Crystal; Symmetry; Case; Method; Remark; Result
scheelite-type yttrium phosphate; -; -; ML-r2SCAN, quasi-harmonic to first order; -; r²SCAN orientation-averaged coefficient of linear thermal expansion at 300 K 6.5 ×10⁻⁶ K⁻¹
ErPt3/Si (001), with P segregation; -; -; ML-r2SCAN meta-GGA; -; interface energy -0.25 J m-2
Hf5Cd2C3; R-3m; (01-12) surface plane; ML-r2SCAN meta-GGA; -; surface energy σ 1.86 J m-2
Al2InGa3Sb6; C2; -; ML-r2SCAN+rVV10; -; shear elastic modulus 31.0 GPa
La4Sn2O; P21/m; -; ML-r2SCAN meta-GGA; -; unscreened plasma frequency 1.34 eV
MnIr13; C2/m; -; ML-r2SCAN meta-GGA; -; unscreened plasma frequency 5.30 eV
Cd(0001) on TaC(001) (rock salt structure); -; -; ML-r2SCAN+rVV10; this method failed a lab check; ideal work of separation 1.12 J m-2
Si0.75Ge0.25/InAs on Ge(110); -; -; ML-HSE06+SOC; this method failed a lab check; valence band offset ΔEv (positive if lower in InAs) -0.35 eV
Cu2BiO5; C2/c; -; ML-HSE06 hybrid DFT; -; estimated band gap 0.90 eV
BaFe on top of a-HfO2; -; -; ML-r2SCAN meta-GGA; a learned potential made the glass; ideal work of separation with unrelaxed surfaces 2.22 J m-2
Pd3O8; R-3; (11-20) surface; ML-r2SCAN+rVV10; -; vacuum work function 6.60 eV
crystalline TaWN2 on top of a-Al2O3; -; -; ML-r2SCAN meta-GGA; "a learned potential made the glass; this method failed a lab check"; effective work function 4.83 eV
amorphous Y0.5Mg0.5O0.91N0.23 on 4H-SiC; -; -; ML-r2SCAN with hybrid band edges; "a learned potential made the glass; this method failed a lab check"; conduction band offset ΔEc (positive if lower in 4H-SiC) -0.33 eV
a-La2O3–HfO2–Ta2O5 (51.6 mol% La2O3, 43.8 mol% HfO2, 4.7 mol% Ta2O5); -; -; ML-r2SCAN with HSE06's shift; "a learned potential made the glass; this method failed a lab check"; estimated E_Tauc 5.17 eV
Ir2Mo3O12; Pbcn; -; ML-HSE06, on the structure from r2SCAN+U; -; high-frequency dielectric constant (HSE06) 4.63
a-Te65Sb20As10Se5; -; -; an ML model of a learned potential; -; dens. 5.85 g/cm3
CuTcIr7; P-6m2; -; ML-r2SCAN meta-GGA; -; shear elastic modulus 173 GPa
largely disordered SrTi on top of a-HfSiO4; -; -; ML-r2SCAN meta-GGA; a learned potential made the glass; ideal work of separation with unrelaxed surfaces 3.13 J m-2
cubic ZnS (100)/monoclinic La2Si2O7 (001) heterojunction; -; -; ML-r2SCAN+rVV10 with HSE06 band edges; -; valence band offset ΔEv (positive if lower in La2Si2O7) 2.22 eV
Sb2TeSe2; P-3m1; -; ML-r2SCAN+rVV10; -; K0 32.5 GPa
Sr2Co2O5; Cc; -; ML-r2SCAN meta-GGA; -; clamped-ion dielectric permittivity ε(∞) 5.41
PtW2; Cmcm; (131) surface; ML-r2SCAN meta-GGA; -; surface energy σ 2.80 J m-2
amorphous Si82Mg18 oxide; -; -; ML-HSE06 hybrid DFT; a learned potential made the glass; estimated energy gap including band tails 5.70 eV
zirconium (Zr); P63/mmc; dilute Si impurity; ML-r2SCAN meta-GGA; -; solution enthalpy referenced to the pure solute element -0.98 eV
Be3Cu6Mo2Ru; P4mm; -; ML-r2SCAN, quasi-harmonic to first order; -; r²SCAN orientation-averaged coefficient of linear thermal expansion at 300 K 10.6 ×10⁻⁶ K⁻¹
cubic MgAl2O4 (110)/cubic AgBr (100) heterojunction; -; -; ML-r2SCAN+rVV10 with HSE06 band edges; -; valence band offset ΔEv (positive if lower in AgBr) -1.88 eV
Ga3Sb5O12; I-43m; -; ML-r2SCAN meta-GGA; -; shear elastic modulus 42.3 GPa
AgScZrHfTe6; P312; (0001) surface plane; ML-r2SCAN meta-GGA; -; hydrogen adsorption energy calculated with the r²SCAN functional 1.13 eV
KMn3FeO8; Cm; (011) surface, from the bulk band edges; ML-HSE06 hybrid DFT; -; ionization energy 6.44 eV
Fr2ThBr6; Fm-3m; -; ML-r2SCAN+rVV10; -; hole eff. mass 1.96 m0
YGe/AlGaN2 (10-10); -; -; ML-r2SCAN meta-GGA; -; interface energy 0.86 J m-2
ordered CdSe0.5S0.5; P-4m2; -; ML-r2SCAN, quasi-harmonic to first order; -; r²SCAN orientation-averaged coefficient of linear thermal expansion at 300 K 4.0 ×10⁻⁶ K⁻¹